compound & symmetry & method & plasma frequency [eV] \\
\hline
Ca₂La₃Mg₂Mn₄Se₃ & C2/m & ML-r2SCAN meta-GGA & 1.51 \\
VGa₉Zn₂ & P4/mmm & ML-r2SCAN meta-GGA & 4.93 \\